Values estimated by a neural network for possibly hypothetical materials

RbK2MgCl5 (space group Immm, no. 71) / ML-HSE06 / clamped-ion dielectric permittivity ε(∞) 2.42